# Approximate values from a learned model for known or invented materials (not simulated directly)

scandium sesquisulfide in P21/m by ML-r2SCAN and r2SCAN+rVV10 → high-frequency relative permittivity 6.8
Pd3Ga in I4/mcm by ML-DFT (r2SCAN) → estimated VBM–CBM gap 0.0 eV
Mg2PdSn in F-43m by ML-DFT (r2SCAN) → estimated VBM–CBM gap 0.0 eV
NaAc2SbTe2(0001) surface in P-3m1 by ML-r2SCAN+rVV10 → E_vac − E_VBM 3.4 eV
sodium tetratitanate in C2/m, point defect H_i by ML-hybrid DFT (HSE06) (remark: further charges may be stable) → ε(0/-1) − Ev 4.4 eV
Bi2TeSeO6 in P-31m by ML-hybrid DFT (HSE06) → high-frequency relative permittivity 5.9
amorphous SiO2/HfO2 with an oxide layer of 75% Sm and 25% La by ML-DFT (r2SCAN) (remark: a learned potential made the glass; this method failed a lab check; the HfO2 is largely crystalline) → change in threshold voltage -0.54 V
amorphous S-Ge-Sb (27 at.% Ge and 6 at.% Sb, balance S) by ML-hybrid DFT (HSE06) (remark: a learned potential made the glass) → estimated Eg excluding tail states 3.0 eV
interface of In0.3125Ga0.6875As0.25Sb0.75 with In0.375Al0.1875Ga0.4375As, strained to InP (001) by ML-HSE06+SOC (remark: this method failed a lab check) → valence band offset Ev(first layer) − Ev(second layer) 0.8 eV
Ba5TeC2 in Amm2 by ML-DFT (r2SCAN) → enthalpy of formation -0.5 eV per atom
YPt2/Si(110) by ML-r2SCAN with HSE06 band edges (remark: this method failed a lab check) → barrier height ΦBn 0.6 eV
R-3 CrGeTe3(0001) on P42/mnm SnO2(100) by ML-r2SCAN+rVV10 with HSE06 band edges → valence band offset Ev(film) − Ev(substrate) 3.2 eV